Values estimated by a neural network for known or invented materials.

ML-r2SCAN gives Ba16 Pd11 Pt2 Y1 (Fm$\bar{3}$) a visible light transmittance of a 10 nm film of 39 %.

ML-r2SCAN gives MgCrIr4Pt2 (P4/mmm) a visible light transmittance of a 10 nm film of 11 %.

ML-r2SCAN predicts that Al1 Ti1 V2 (F$\bar{4}$3m) has a visible light transmittance of a 10 nm film of 20 %.

ML-r2SCAN predicts that Al5 Co3 Cu2 Y2 (P2$_{1}$/m) has a visible light transmittance of a 10 nm film of 30 %.

ML-r2SCAN gives Hf4Zn2CO (R-3m) a visible light transmittance of a 10 nm film of 25 %.

ML-r2SCAN gives Fe2NiAsN (P4/mmm) a visible light transmittance of a 10 nm film of 24 %.

ML-r2SCAN predicts that Ge3 Mg15 Pd2 Pt20 (R$\bar{3}$m) has a visible light transmittance of a 10 nm film of 28 %.

ML-r2SCAN gives Fe2 Nb3 Sn3 (P$\bar{6}$2m) a visible light transmittance of a 10 nm film of 19 %.